Ru in the Ti matrix (T = 500 K) by ML-r2SCAN => free energy of grain boundary segregation -0.54 eV
Cd in Al at 800 K by ML-r2SCAN => free energy of grain boundary segregation -0.37 eV
Cd in the Al matrix (T = 700 K) by ML-r2SCAN => free energy of grain boundary segregation -0.37 eV
Cr in Pd at 650 K by ML-r2SCAN => free energy of grain boundary segregation -0.06 eV
Be in Pt at 500 K by ML-r2SCAN => free energy of grain boundary segregation -0.41 eV
Mg in Ag at 800 K by ML-r2SCAN => free energy of grain boundary segregation -0.13 eV
Ca in Cu at 650 K by ML-r2SCAN => free energy of grain boundary segregation -1.36 eV
O in the W matrix (T = 850 K) by ML-r2SCAN => free energy of grain boundary segregation -3.12 eV
Ti in the Cu matrix (T = 400 K) by ML-r2SCAN => free energy of grain boundary segregation -0.48 eV
Bi in Pt at 500 K by ML-r2SCAN => free energy of grain boundary segregation -0.73 eV
Br in the Ta matrix (T = 450 K) by ML-r2SCAN => free energy of grain boundary segregation -1.58 eV
B dissolved in Co (hcp) at 400 K by ML-r2SCAN => free energy of grain boundary segregation -1.31 eV
Tl in the Cu matrix (T = 900 K) by ML-r2SCAN => free energy of grain boundary segregation -0.72 eV
B in the Co matrix (T = 650 K) by ML-r2SCAN => free energy of grain boundary segregation -1.45 eV
C in the Ni matrix (T = 900 K) by ML-r2SCAN => free energy of grain boundary segregation -0.79 eV
Se in Ag at 700 K by ML-r2SCAN => free energy of grain boundary segregation -0.31 eV
Ba in Cu at 850 K by ML-r2SCAN => free energy of grain boundary segregation -2.26 eV
Ta in the Al matrix (T = 700 K) by ML-r2SCAN => free energy of grain boundary segregation -0.31 eV
Mg in the Co matrix (T = 550 K) by ML-r2SCAN => free energy of grain boundary segregation -0.53 eV
Ca in the Ni matrix (T = 700 K) by ML-r2SCAN => free energy of grain boundary segregation -1.60 eV
La in the Ir matrix (T = 450 K) by ML-r2SCAN => free energy of grain boundary segregation -2.18 eV
Mn in the Ag matrix (T = 650 K) by ML-r2SCAN => free energy of grain boundary segregation -0.01 eV
Sb in the Cu matrix (T = 450 K) by ML-r2SCAN => free energy of grain boundary segregation -0.75 eV
F in the Ir matrix (T = 550 K) by ML-r2SCAN => free energy of grain boundary segregation -1.56 eV